{"formula": "Ag2SO4(001) [Fddd]/CuInSe2(110) [I-42d] interface, lattice match 2", "xc": "ML-r2SCAN+rVV10 with HSE06 band edges", "VBO (Ag2SO4 relative to CuInSe2) [eV]": -1.5}
{"formula": "I-42m Cu2CdSnTe4(101) on F-43m GaAs(110)", "xc": "ML-r2SCAN+rVV10 with HSE06 band edges", "VBO (Cu2CdSnTe4 relative to GaAs) [eV]": 0.1}
{"formula": "Fd-3m C(111) on R-3m RbTbSe2(0001)", "xc": "ML-r2SCAN+rVV10 with HSE06 band edges", "remark": "4f levels left out", "VBO (C relative to RbTbSe2) [eV]": -2.3}
{"formula": "Se(10-10) [P3121]/InGaN2(100) [Pmc21] [wurtzite (11-20)] interface", "xc": "ML-r2SCAN+rVV10 with HSE06 band edges", "VBO (Se relative to InGaN2) [eV]": 0.7}